RuPoBr6 in Cm, #8
functional: ML-r2SCAN+rVV10
m_h*: 4.9 m₀

KNa2Mn4FeBr9Cl4 in P21/c
functional: ML-r2SCAN+U+rVV10
estimated bandgap: 2.99 eV

CuAl(001) contact to gadolinium tantalate (11-1), lattice match 4
functional: ML-r2SCAN+rVV10 with HSE06 band edges
remark: this method failed a lab check; 4f levels left out
electron injection barrier: 0.96 eV

BeO2H2(011)/magnesium aluminate (100) stack
functional: ML-r2SCAN+rVV10 with HSE06 band edges
band offset VBM(BeO2H2) − VBM(MgAl2O4): -0.17 eV

Y4Sb2RhW in P2_1/m, #11
functional: ML-r2SCAN+rVV10
estimated bandgap: 0.00 eV

(107) Pd2Sn surface in I4/mmm, #139
functional: ML-r2SCAN+rVV10
electron work function: 4.70 eV

thallium tetrafluoroaluminate (001)/BaCu2Se2(001) stack
functional: ML-r2SCAN+rVV10 with HSE06 band edges
band offset VBM(TlAlF4) − VBM(BaCu2Se2): -3.02 eV

titanium(0001) contact to lead zirconate (001)
functional: ML-r2SCAN+rVV10 with HSE06 band edges
remark: this method failed a lab check
electron injection barrier: 0.18 eV

monolayer bismuth selenide supported on copper(110)
functional: ML-r2SCAN+rVV10 with HSE06 band edges
remark: this method failed a lab check
electron injection barrier: -0.81 eV

(100) Ti2SnO6 surface in P4_2/mnm, #136
functional: ML-r2SCAN+rVV10
surface energy σ: 1.28 J m-2

amorphous Nb0.85Ta0.15Ox
functional: ML-r2SCAN+rVV10
remark: a learned potential made the glass
E-modulus: 67 GPa

N6H4PbS2 in P2_1/c, #14
functional: ML-r2SCAN+rVV10
estimated bandgap: 2.49 eV